Values estimated by a neural network for known or invented materials:

RbLiTiF₆ (P312, no. 149) by ML-DFT-r2SCAN → electronic permittivity by r2SCAN 2.04
V6GaAs2O21 (P1) by ML-DFT-r2SCAN → electronic permittivity 4.26